| Compound | Space group | Functional | Imaginary part of the interband dielectric function at 1.25 eV |
|---|---|---|---|
| orthorhombic LaMgAg12B12Pd12 | #36 | ML-DFT-r2SCAN | 26 |
| Sc9Cu6Ni2Ru4 | I41/amd | ML-DFT-r2SCAN | 29 |
| Li9Y9Al2Au11 | C2/m | ML-DFT-r2SCAN | 27 |
| tetragonal W3Ni8Ga3V2Ta2 | #121 | ML-DFT-r2SCAN | 34 |